Estimates, from a fitted model

For each compound: ML-estimated high-frequency relative permittivity; ML-estimated volume per atom [Å³ per atom]; ML-estimated band gap [eV]; ML-estimated total thermal conductivity [W m⁻¹ K⁻¹]; ML-estimated formation enthalpy [eV/atom]
SiNi0.1C0.9: 7.7 11.00 2.12 34.7 -0.25
CGa4O4: 3.7 13.92 3.86 8.9 -1.7
Li0.15Mg0.85GeO3: 3.0 10.87 5.68 5.6 -2.5
Pb0.89SeSn0.11: 25 28.6 0.10 1.26 -0.49
AuN3: 5.4 15.34 3.22 4.59 0.8
K2Te0.99Se0.01: 3.3 45.2 1.96 2.74 -1.2
Zn0.8Mn0.2S: 5.3 20.2 3.47 5.2 -1.0
As3Eu4GdMnO2: 10 22.7 0.62 1.45 -2.0